Machine-learning estimates, not calculations

monoclinic ZrTe<sub>3</sub> (10-1) on top of cubic LuPd (110) was studied in surrogate r²SCAN+rVV10, where its ideal work of separation equals 1.89 J m-2.
anti-ThCr2Si2-type Gd<sub>2</sub>BiO<sub>2</sub> (001) on top of fcc Co (111) was studied in surrogate r²SCAN+rVV10, where its ideal work of separation equals 2.72 J m-2.
tetragonal K<sub>2</sub>HgO<sub>2</sub> (110) on top of cubic Cs<sub>2</sub>TeCl<sub>6</sub> (110) was studied in surrogate r²SCAN+rVV10, where its ideal work of separation equals 0.21 J m-2.
Within surrogate r²SCAN+rVV10, cubic RhSi (100) on top of cubic ScSb (100) is found to have an ideal work of separation of 1.62 J m-2.
Within surrogate r²SCAN+rVV10, fcc Au (100) on top of α-GaGeTe (0001) (remark: this method failed a lab check: work of separation) is found to have an ideal work of separation of 0.7 J m-2.
Within surrogate r²SCAN+rVV10, cubic PtSn<sub>2</sub> (110) on top of fcc Cu (111) is found to have an ideal work of separation of 2.13 J m-2.
Pd (111)/W<sub>5</sub>Si<sub>3</sub> (101) was studied in surrogate r²SCAN+rVV10 (remark: this method has passed no lab check, and failed one on pairs that react), where its ideal work of separation equals 4.65 J m-2.
Within surrogate r²SCAN+rVV10, perovskite YScO<sub>3</sub> (001) on top of cubic SrF<sub>2</sub> (110) is found to have an ideal work of separation of 1.21 J m-2.
cubic MgRh<sub>2</sub>O<sub>4</sub> (100) on top of tetragonal Ba<sub>2</sub>SnO<sub>4</sub> (001) was studied in surrogate r²SCAN+rVV10, where its ideal work of separation equals 1.75 J m-2.
I4/mmm SrGa4(112) on F-43m GaSb(110) was studied in surrogate r²SCAN+rVV10 (remark: this method failed a lab check: work of separation), where its ideal work of separation equals 1.02 J m-2.
Within surrogate r²SCAN+rVV10, tetragonal TaP (001) on top of rhombohedral NiS (10-11) is found to have an ideal work of separation of 3.34 J m-2.
rhombohedral Pt<sub>3</sub>Te<sub>4</sub> (0001) on top of hexagonal WC (10-10) was studied in surrogate r²SCAN+rVV10, where its ideal work of separation equals 1.02 J m-2.